Estimated by a model fitted to DFT

| formula | functional | remark | result |
|---|---|---|---|
| R-3m RbLaO2(0001) on top of P-6m2 GaSe(0001) | ML-predicted r2SCAN+rVV10 | - | separation work 0.2 J/m² |
| Pm-3m CoAl(110) on top of I41md TaP(101) | ML-predicted r2SCAN+rVV10 | - | separation work 3.4 J/m² |
| P6/mmm ScB2(10-11) on top of Pnma GdGaO3(100) | ML-predicted r2SCAN+rVV10 | this method failed a lab check: work of separation | separation work 2.1 J/m² |
| Cmcm CrB(111) on top of P63mc AlN(10-10) | ML-predicted r2SCAN+rVV10 | this method failed a lab check: work of separation | separation work 2.1 J/m² |
| C2/m AlWO4(20-1) on I-42d CuInS2(101) | ML-predicted r2SCAN+rVV10 | - | separation work 1 J/m² |
| Pnma GdGaO3(110) on R-3c RhF3(01-12) | ML-predicted r2SCAN+rVV10 | - | separation work 2.3 J/m² |
| Pm-3n V3Ge(111) on Pm-3m LaMg(111) | ML-predicted r2SCAN+rVV10 | - | separation work 2.5 J/m² |
| F-43m TiNiSn(110) on P63/mmc SrCuAs(10-12) | ML-predicted r2SCAN+rVV10 | - | separation work 2.2 J/m² |
| Fm-3m NbN(100) on Fd-3m LiZn(110) | ML-predicted r2SCAN+rVV10 | - | separation work 1.5 J/m² |
| F-43m ScPdSb(110) on top of R-3m RbLaSe2(10-14) | ML-predicted r2SCAN+rVV10 | - | separation work 0.8 J/m² |
| Pbam Y4C5(010) on top of P-3m1 Zr5Te6(11-20) | ML-predicted r2SCAN+rVV10 | - | separation work 2.7 J/m² |
| interface between Cu3Au(111) and rutile-structured TiO2(100) | ML-predicted r2SCAN+rVV10 | this method failed a lab check: a work of adhesion's change between two substrates | ideal work of separation (W_sep) 0.8 J/m² |
| Pm-3m CoGa(110) on top of P213 PdGa(110) | ML-predicted r2SCAN+rVV10 | - | separation work 2.9 J/m² |
| Im-3m Na(100) on C2/m TaSb2(001) | ML-predicted r2SCAN+rVV10 | - | separation work 1.4 J/m² |
| P4/mmm Ba2Nb5O9(001) on top of Pm-3m PrMg(100) | ML-predicted r2SCAN+rVV10 | - | separation work 2 J/m² |
| Pbcn Rh2S3(100) on top of Fm-3m MgO(100) | ML-predicted r2SCAN+rVV10 | - | separation work 0.6 J/m² |
| I4/mmm MoSi2(110) on top of P63mc ZnS(0001)A | ML-predicted r2SCAN+rVV10 | this method failed a lab check: work of separation | separation work 1.3 J/m² |
| Im-3m Ta(110) on P4/mmm MnPt(101) | ML-predicted r2SCAN+rVV10 | - | separation work 4.4 J/m² |
| Pnma MoGe2(001) on top of Pm-3m ZrIr3(110) | ML-predicted r2SCAN+rVV10 | - | separation work 4.7 J/m² |
| Pnma SrRuO3(010) on top of P6/mmm NbAu2(11-20) | ML-predicted r2SCAN+rVV10 | - | separation work 3.1 J/m² |
| Fm-3m Cu(100) on top of Fm-3m Au(100) | ML-predicted r2SCAN+rVV10 | - | separation work 3.1 J/m² |
| I4/mmm WSi2(101) on R-3m BaNiF6(11-20) | ML-predicted r2SCAN+rVV10 | this method failed a lab check: work of separation | separation work 2.6 J/m² |
| Pmmn CuTe(001) on I-42d CuPN2(110) | ML-predicted r2SCAN+rVV10 | this method failed a lab check: work of separation | separation work 0.5 J/m² |
| R-3m Sb2Te3(0001) on top of P21/c As2S3(010) | ML-predicted r2SCAN+rVV10 | - | separation work 0.2 J/m² |
| Fm-3m Ag(100) on top of P6422 TaSi2(10-10) | ML-predicted r2SCAN+rVV10 | - | separation work 2.2 J/m² |
| I4/mcm Mo5Si3(110) on top of P3221 SiO2(10-11) | ML-predicted r2SCAN+rVV10 | this method failed a lab check: work of separation | separation work 2.6 J/m² |
| I4/mcm Cr5B3(001) on Fm-3m MnSe(100) | ML-predicted r2SCAN+rVV10 | this method failed a lab check: work of separation | separation work 2.8 J/m² |
| P21/m MoTe2(001) on top of P42/mnm SnO2(101) | ML-predicted r2SCAN+rVV10 | this method failed a lab check: work of separation | separation work 0.4 J/m² |
| Fd-3m YIr2(100) on top of F-43m CuI(100) | ML-predicted r2SCAN+rVV10 | this method failed a lab check: work of separation | separation work 1.4 J/m² |
| P63/mmc Ti3AlC2(0001) on top of Im-3m Na(110) | ML-predicted r2SCAN+rVV10 | - | separation work 1.3 J/m² |
| I4/mmm TiH2(101) on Pnma Ca2SiO4(110) | ML-predicted r2SCAN+rVV10 | this method failed a lab check: work of separation | separation work 0.3 J/m² |
| Pnma Ru2Si(010) on top of F-43m InP(110) | ML-predicted r2SCAN+rVV10 | this method failed a lab check: work of separation | separation work 2.5 J/m² |